Estimates for ideal, clean interfaces

C2/m Sr2Ru3O10(10-1) on Cmc21 Cs2S3(010) | ML-estimated r2SCAN+rVV10 (remark: this method failed a lab check: work of separation) | ideal work of separation: 0.63 J m-2
tetragonal SrWO4(001) on orthorhombic CaMnO3(010) | ML-estimated r2SCAN+rVV10 | ideal work of separation: 1.5 J m-2